La$_3$Hf$_3$Cu$_4$Pt$_3$Au$_3$ [R$\bar{3}$m, #166] was studied in ML-r2SCAN meta-GGA, where its plasma frequency equals 2.79 eV. CaB2C6 [I4/mmm] was studied in ML-r²SCAN, from the Fermi surface, where its directionally averaged Drude plasma energy equals 4.20 eV. TlNp$_2$F$_8$ [C2/m, #12] was studied in ML-r²SCAN+U, where its plasma frequency equals 0.36 eV. TiMnFe2 [P4/mmm] was studied in ML-r2SCAN meta-GGA, where its plasma frequency equals 4.16 eV. ZrV$_4$Mn$_5$ [P4/mmm, #123] was studied in ML-r2SCAN meta-GGA, where its plasma frequency equals 3.81 eV. Within ML-r2SCAN meta-GGA, V2Au3Al5 [Cmc21] is found to have a plasma frequency of 2.23 eV. Within ML-r2SCAN meta-GGA, Ba$_4$TiRe$_7$AgPt [C2/m, #12] is found to have a plasma frequency of 2.45 eV. Zr$_4$BiSb [I4mm, #107] was studied in ML-r2SCAN meta-GGA, where its plasma frequency equals 3.15 eV. V4GaC2P [P63/m] was studied in ML-r2SCAN meta-GGA, where its plasma frequency equals 2.76 eV. Mg$_4$ZnAl$_2$ [Cmcm, #63] was studied in ML-r2SCAN meta-GGA, where its plasma frequency equals 5.70 eV. Within ML-r2SCAN meta-GGA, CuSn5Ge4 [I4/mmm] is found to have a plasma frequency of 7.93 eV. IrGa3 [Cmcm] was studied in ML-r2SCAN meta-GGA, where its plasma frequency equals 4.32 eV.